Estimates from a network trained on simulations (not first-principles results).

When Rh5PtSi4 (space group P4/mmm, #123) is calculated with ML-DFT (r2SCAN), the dip position in the reflection spectrum is 535 nm.
When Li16Tc7MoF48 (space group P-3m1) is calculated with ML-DFT (r2SCAN), the maximum local moment m_max is 1.73 Bohr magnetons.